Machine-learning estimates, not calculations

HfO2 (Pca21), interstitial Pd diffusion, polar orthorhombic, charge 0 by surrogate HSE06 -> migration barrier 1.21 eV
4H-SiC (P63mc), nearest-neighbour configuration of F occupying one C site and Li at an interstitial site by estimated HSE06 (remark: shallow levels aren't counted) -> E(+2/+1) − E_VBM 2.01 eV
diamond cubic Si (Fd-3m), interstitial Co next to interstitial vanadium (V, which isn't a vacancy) by estimated HSE (remark: shallow levels aren't counted) -> ε(+1/+2) − E$_{v}$ 0.45 eV
β-Si3N4 (P63/m), Ag in place of one Si atom paired with Ti replacing a Si atom by ML-predicted HSE06 (remark: shallow levels aren't counted) -> -1/-2 level relative to the VBM 2.18 eV